ML estimates for known or invented materials (not calculations).

formula & space group & theory & result \\
\hline
Gd$_{2}$O$_{5}$Ru & P-1 & ML-r2SCAN & E(lowest non-FM order) − E(FM) -7 meV per magnetic atom \\
La$_{4}$PtTe$_{3}$ & Cmmm & ML-r2SCAN+rVV10 & single-crystal elastic constant C44 23.3 GPa \\
B$_{2}$Ir$_{11}$RhSc$_{2}$Sn$_{2}$ & P4/mmm & ML-r2SCAN & mass density 16.3 g/cm3 \\
Mg8V5Co5Ir2 & P4/mmm & ML-r2SCAN & single-crystal elastic constant C33 117 GPa \\
Ba$_{3}$O$_{16}$Rh$_{8}$ & P-4m2 & ML-r2SCAN & cohesive energy (E$_{coh}$) 4.93 eV per atom \\
Ag$_{3}$Al$_{4}$GeLa$_{2}$ & P-4m2 & ML-r2SCAN & plasmonic figure of merit −ε′/ε″ at 633 nm 0.06 \\
As$_{2}$CaGa$_{2}$O$_{7}$ & R32 & ML-r2SCAN & ab-plane effective electron mass 1.36 m₀ \\
Ca$_{2}$F$_{7}$Lu & P3m1 & ML-r2SCAN & m$_{h}$* (ab plane) 10.7 m₀ \\
GeTe$_{3}$ & Cmcm & ML-r2SCAN+rVV10 & cohesive energy (E$_{coh}$) 2.85 eV per atom \\
CaZr(PO4)2 & Aem2 & ML-r2SCAN shifted to the HSE06 gap & photovoltaic efficiency limit of a 0.5 μm film from direct optical transitions 0.1 % \\
KRb3Hg2Cl4F4 & P-1 & ML-r2SCAN+rVV10 & predicted volume deformation potential of the minimum direct band gap -0.02 eV \\
SrCa7Co8Ge24 & P63/mmc & ML-r2SCAN & plasmonic figure of merit −ε′/ε″ at 633 nm 0.00 \\